Estimates, from a fitted model

# ML-estimated lattice thermal conductivity [W/mK]; ML-estimated rigidity modulus [GPa]; ML-estimated heat conductivity [W/(cm K)]; ML-estimated highest optical mode frequency [cm⁻¹]
LuPGe [#62] = 6.5, 57, 0.12, 337
Cu$_{0.0029}$Mg$_{0.0071}$Yb$_2$O$_3$ = 5.4, 66, 0.054, 616
SrHg2Sb2 = 0.77, 15, 0.010, 136
CaBe$_2$Sb$_2$ = 7.5, 32, 0.073, 452
MnBiSeO = 1.50, 25, 0.018, 394
TmSb$_2$Te = 2.17, 31, 0.12, 162
PAgSe$_2$ = 0.53, 14, 0.0076, 404
RuCoSb$_6$ = 3.05, 54, 0.032, 262
Eu$_{0.855}$Sr$_{0.095}$Fe$_4$Sb$_{12}$ = 1.58, 52, 0.017, 252
Cu$_{0.01}$Bi$_2$TeSe$_{1.6}$S$_{0.4}$ = 0.68, 20, 0.0062, 202
RbLi6Sb4 = 1.20, 16, 0.012, 353
La$_2$TiS$_5$ = 1.52, 37, 0.012, 396
NaSrBi = 1.29, 19, 0.015, 162
CdPNi = 3.43, 42, 0.22, 318
In$_3$AgS$_5$ = 1.70, 21, 0.017, 346
Tl$_{1.9}$Cs$_{0.1}$Hg$_3$S$_4$ [#15] = 0.55, 12, 0.0049, 339
Zr2InS = 6.0, 52, 0.14, 345
Bi1.04Sb0.96Te3 = 1.12, 19, 0.012, 152
Rb$_2$PAu = 0.86, 10, 0.010, 302
Ba$_2$AlSbSe$_5$ = 0.67, 20, 0.0054, 374
CuIn$_{0.3}$Al$_{0.7}$Te$_2$ = 3.98, 22, 0.027, 320
Mn$_{0.25}$Sn$_{0.75}$S = 1.14, 20, 0.010, 295
Ce0.91FeOs3Sb11.97 = 1.63, 60, 0.020, 249
Ga$_3$SnLi$_3$Se$_8$ = 2.56, 17, 0.018, 387
SnO$_{0.56}$Se$_{0.44}$ = 1.86, 22, 0.017, 429
Hf$_2$GaSb$_2$ = 4.08, 58, 0.13, 230
BaBiSO = 1.16, 23, 0.012, 527
RbSe = 0.66, 7.4, 0.008, 221
Ca$_3$InSb$_3$ = 1.11, 22, 0.013, 219
Ag$_2$ZnSiSe$_4$ = 0.444, 17, 0.0043, 422
Hg$_3$As$_2$ (mercury(II) arsenide) = 0.462, 15, 0.023, 207
Ca2ZnSb2 = 1.38, 25, 0.014, 226